Surrogate-model predictions

* film of VH2(111) on Fe3Si(111): ML-estimated r²SCAN+rVV10 work of separation per unit area 3.15 J m-2
* film of Pd3Sn(111) on Os(0001): ML-estimated r²SCAN+rVV10 work of separation per unit area 3.98 J m-2
* film of NaNO3(10-11) on Lu2WO6(100): ML-estimated r²SCAN+rVV10 work of separation per unit area 1.27 J m-2
* film of Ta3Al2C(100) on Th(100): ML-estimated r²SCAN+rVV10 work of separation per unit area 3.55 J m-2
* film of In(110) on β-MoTe2(001): ML-estimated r²SCAN+rVV10 work of separation per unit area 0.58 J m-2
* film of RbCl(100) on AlTaO4(010): ML-estimated r²SCAN+rVV10 work of separation per unit area 0.88 J m-2
* film of BaB2Se6(001) on LaNbO4(110): ML-estimated r²SCAN+rVV10 work of separation per unit area 0.44 J m-2
* P-62m SrAs(10-10) on P-3m1 BaMg2Sb2(0001): ML-estimated r²SCAN+rVV10 work of separation per unit area 0.9 J m-2
* film of Ag2F(10-10) on Ti3AlC(110): ML-estimated r²SCAN+rVV10 work of separation per unit area 4.08 J m-2
* film of Ta2C(0001) on Al(110): ML-estimated r²SCAN+rVV10 work of separation per unit area 3.86 J m-2
* film of Hf2S(0001) on Ni3Sn4(001): ML-estimated r²SCAN+rVV10 work of separation per unit area 3.41 J m-2
* film of ScPd3(100) on Zr5Ge3(10-10): ML-estimated r²SCAN+rVV10 work of separation per unit area 4.03 J m-2
* film of HfW2(110) on Gd2Sn2O7(110): ML-estimated r²SCAN+rVV10 (remark: this method failed a lab check: work of separation) work of separation per unit area 2.7 J m-2
* Pm-3m RbGeI3(100) on F-43m CuI(100): ML-estimated r²SCAN+rVV10 work of separation per unit area 0.25 J m-2
* Fm-3m Rh(111) on Fddd Sc2S3(001): ML-estimated r²SCAN+rVV10 (remark: this method failed a lab check: work of separation) work of separation per unit area 1.8 J m-2
* film of VTc(110) on TiB(001): ML-estimated r²SCAN+rVV10 work of separation per unit area 4.88 J m-2